Estimates, from a fitted model

# ML-estimated C11 [GPa]; ML-estimated Debye temperature [kelvins]
K0.07Ag0.93 | 112 218
ScC (Fm-3m) | 292 746
Ti0.12Hf0.88 (Im-3m) | 132 196
Na0.4ZnO2.85Se0.15 | 118 385
Rb3HSe | 30.7 162
Hf0.99Sc0.01 | 180 245
Cu0.97Co0.03 (Fm-3m) | 172 348
Rb1.7Cs0.3SiF6 | 34.7 206